Estimates, from a fitted model

Each compound, then its ML-estimated band gap energy [eV]
RbAlSe2 (C2/c) = 3.50
GaP0.49Sb0.51 = 1.45
CsFeSe2 (cesium iron selenide) = 0.99
ZrMo2IrO10 = 1.80
In0.91Ga0.09CuTe2 (indium gallium copper telluride) = 1.02
ZnSe0.93O0.07 = 2.44
InRbTe2 (indium rubidium telluride) = 1.88
Ag2ZnGeS4 = 2.54
YFeN2 (yttrium iron nitride) = 0.79
ZrO2.94H0.06 = 4.52
EuGa12O19 = 4.30
intermetallic FeGa2.9Al0.1 = 0.41
CsLi0.6W1.4O6 (cesium lithium tungsten oxide) = 3.94
KB3As2S10 = 2.75
CsPrTe2 = 2.29
SnTi3Ge3Se14 = 0.79